At the ML-r2SCAN level, a Ni₃Hf gate on amorphous ZrO₂ (remark: a learned potential made the glass; this method failed a lab check) shows an effective work function of 4.05 eV.

At the ML-r2SCAN level, a Sc₃Pt gate on amorphous HfO₂ (remark: a learned potential made the glass; this method failed a lab check) shows an effective work function of 3.34 eV.

According to ML-r2SCAN, a Co₃Ti gate on amorphous Al₂O₃, with 2 O/nm² at the interface (remark: a learned potential made the glass; this method failed a lab check) has an effective work function of 4.35 eV.

At the ML-r2SCAN level, Ni3Hf on amorphous Al2O3 (remark: a learned potential made the glass; this method failed a lab check) shows an effective work function of 4.10 eV.